Zr(HPO3)2 (P-3m1) / ML-r2SCAN+rVV10 shifted to the HSE06 gap / predicted absorption onset relative to the band gap: 0.568 eV
Na2NiSe2 (Pnnm) / ML-r2SCAN / bulk modulus: 34 GPa
V3W2Ti4 (P-3m1) / ML-r2SCAN / wavelength of the reflectance dip: 468 nm
ZrSb4 (C2/c) / ML-r2SCAN / Fermi velocity vF (rms): 4.88 ×10⁵ m/s
Sr7HfGe6O21 (R-3) / ML-r2SCAN shifted to the HSE06 gap / predicted absorption onset relative to the band gap: 0.309 eV
Cu[Tl(OH)4]Br (P4/n) / ML-r2SCAN / universal anisotropy: 0.67
CaZn2(AsO4)2 (Pbcm) / ML-r2SCAN / frequency of the highest polar LO mode: 931 cm-1
MgMn2(BO3)2 (R3) / ML-r2SCAN+U / VB1–VB2 splitting in the spin channel of the VBM: 0.038 eV
Y2NbPt3Ge4 (P-4m2) / ML-r2SCAN / VLT (10 nm film): 22.7 %
CaMg2PN (Imma), C on N's site, in the growth that favours it most / ML-r2SCAN with HSE06 band edges (remark: further charges may be stable) / defect formation energy at the valence band maximum (q = -1): 2.63 eV
hexagonal WC(11-20)/rhombohedral Te4O9(0001) interface / ML-r2SCAN+rVV10 with HSE06 band edges (remark: this method failed a lab check) / p-type Schottky barrier: 2.81 eV
Sc14MnAg5Se6 (Pmmm) / ML-r2SCAN / spin polarization P at the Fermi energy: -4 %
La6NiRhHf2 (P-1) / ML-r2SCAN / electrical resistivity times electron mean free path (ρ·λ) for transport along the best axis: 20.2 ×10⁻¹⁶ Ω m²
LiBaAsO4 (Pna21) / ML-r2SCAN / crystal binding energy relative to isolated atoms: 4.87 eV per atom
NaHf2Ti (P4/mmm) / ML-r2SCAN / stiffness matrix element C11: 119 GPa
Pd2Cu8Ga (C2/m) / ML-r2SCAN / imaginary part of the interband dielectric function at 5 eV: 6.10